Estimates, from a fitted model

Columns: ML-estimated thermal conductivity κ [W/(cm K)]; ML-estimated volume per atom [Å³ per atom]; ML-estimated linear thermal expansion coefficient [10⁻⁶/K]
Ag3NbS3.9Se0.1, 0.0088 25.0 14.7
Sb2Se0.8O2.2 (#62), 0.0155 19.33 15.5
Cs6CdS4, 0.0057 37.8 29.4
LaCuSSc, 0.085 21.5 13.0
Te6N2O11 (P21/m), 0.0158 15.43 17.6
Ag1.9Cu0.1Se, 0.00265 20.3 19.4
Cs5Nb2S4Br9, 0.00456 34.5 33.6
RbMg2SnAs3, 0.0124 27.7 16.7
NdSbS2O, 0.0176 21.2 14.4
RbMgSb, 0.0301 33.7 24.1
BaS2Sc4Se5, 0.0164 23.9 12.0
Er4Si3S12, 0.0163 22.1 9.3
ZnGeP1.46As0.54 (#122), 0.131 20.6 6.8
Cs2S0.94Se0.06O4, 0.0085 20.3 34.9
MnCd2SiGe, 0.104 18.47 14.6
Bi1.44Sb0.56S3, 0.0073 24.9 17.1